Estimated by a model fitted to DFT

We ran estimated HSE06 on the C_N-In_Si pair in β-Si3N4 and found that its binding energy for E_F pinned at the valence band's top is 1.27 eV.
We ran ML-predicted HSE06 on Sc at a site normally held by Hf next to a single Lu atom replacing Hf in HfO2 in Pca21 and found that its binding energy (positive if they attract) (Fermi level at mid-gap) is -0.15 eV.
When a complex of substitutional Mo on the C sublattice and a N interstitial in 4H-SiC is calculated with ML-predicted HSE06, the complex binding energy for total charge 0 is 1.55 eV.
We ran estimated HSE06 on interstitial K in the first coordination shell of La at a site normally held by Ga in wurtzite GaN in P63mc and found that its binding energy (positive if they attract) (La_Ga(0) + K_i(+1) → La_Ga–K_i(+1)) is 0.17 eV.
We ran ML-predicted r2SCAN on fluorine migration by the vacancy mechanism in InGaAs2 in P-4m2 (ordered zinc-blende, on As's site, paired with a vacancy of As, charge +1) and found that its migration energy is 2.39 eV.
We ran surrogate HSE06 on the In_Si-Zn_Si pair in c-Si and found that its binding energy (Fermi level at mid-gap) is 0.84 eV.
When Ti substituting for Zr directly beside substitutional As on the Zr site in Hf0.5Zr0.5O2 in hafnia's polar orthorhombic form, with Hf and Zr in alternate (001) planes is calculated with surrogate HSE06, the complex binding energy with E_F at the host's own trapped hole's level is 0.25 eV.
When Ga interstitial, q = -1 in ZrO2 (tetragonal) is calculated with ML-r2SCAN, the migration barrier is 1.24 eV.
When the C_O-Sc_Si pair in alpha-quartz SiO2 is calculated with estimated HSE06, the fixed-charge binding energy (q = +3) is 5.68 eV.
When the Cu_i-Ni_i complex in fluorite CaF2 is calculated with estimated HSE06, the energy lowering upon pairing, Cu_i(-1) + Ni_i(-1) → Cu_i–Ni_i(-2) is 0.14 eV.
When Li on Ge's site next to Te on Ge's site in Ge-I is calculated with surrogate HSE06, the reaction energy gain for Li_Ge(-3) + Te_Ge(+2) → Li_Ge–Te_Ge(-1) is 2.11 eV.
When a nearest-neighbor pair of an extra, interstitial copper atom and interstitial copper in corundum (Al2O3) is calculated with ML-predicted HSE06 (remark: shallow levels aren't counted), the thermodynamic 0/-2 level above the valence band is 7.74 eV.
We ran estimated HSE06 on the Na_B substitutional defect and C occupying one B site on neighbouring sites in h-BN in P63/mmc and found that its complex binding energy, C_B(+1) + Na_B(0) → C_B–Na_B(+1) is 1.25 eV.
When the Ca-on-B substitution directly beside the W_B substitutional defect in zinc-blende BAs is calculated with surrogate HSE06, the binding energy (positive if they attract) (Ca_B(-1) + W_B(+1) → Ca_B–W_B(0)) is 0.62 eV.
When the Se_C substitutional defect and Pt at a site normally held by C on neighbouring sites in diamond is calculated with estimated HSE06, the complex binding energy for total charge -1 is 3.64 eV.
We ran ML-HSE06 on the B_Al-Ni_i complex in wurtzite AlN in P63mc and found that its complex binding energy for total charge -1 is 0.94 eV.